ML-r2SCAN+rVV10 predicts that non-crystalline Se0.57Ge0.36Zn0.07 (remark: a learned potential made the glass) has a density of 4.57 g/cm³.
ML-r2SCAN+rVV10 predicts that non-crystalline Mg0.45Ta0.34Hf0.21O1.72 (remark: a learned potential made the glass) has a density of 6.90 g/cm³.
ML-r2SCAN+rVV10 gives amorphous Ca51Sr49 oxide (remark: a learned potential made the glass) a density of 3.66 g/cm³.
ML-r2SCAN+rVV10 gives non-crystalline S0.55Te0.41Ge0.04 (remark: a learned potential made the glass) a density of 4.00 g/cm³.
ML-r2SCAN+rVV10 gives amorphous Ga21Sb6Te73 (remark: a learned potential made the glass) a density of 5.53 g/cm³.
ML-r2SCAN+rVV10 predicts that non-crystalline silicon lanthanum zirconium oxynitride (Si0.51La0.41Zr0.08O0.993N0.535) (remark: a learned potential made the glass) has a density of 4.76 g/cm³.
ML-r2SCAN+rVV10 gives amorphous Al84Cu11Si5 oxide (remark: a learned potential made the glass) a density of 3.35 g/cm³.
ML-r2SCAN+rVV10 gives non-crystalline In0.82Pb0.12Si0.06Ox (remark: a learned potential made the glass) a density of 6.81 g/cm³.
ML-r2SCAN+rVV10 predicts that a-Pb0.39Ta0.28Co0.17Ge0.16 (remark: a learned potential made the glass) has a density of 10.98 g/cm³.
ML-r2SCAN+rVV10 gives amorphous As52Si22Y15Sn11 oxide (remark: a learned potential made the glass) a density of 4.13 g/cm³.
ML-r2SCAN+rVV10 predicts that amorphous Hf51Al26Sc23 oxide (remark: a learned potential made the glass) has a density of 6.97 g/cm³.
ML-r2SCAN+rVV10 predicts that amorphous Zr22Te47S31 (remark: a learned potential made the glass) has a density of 4.86 g/cm³.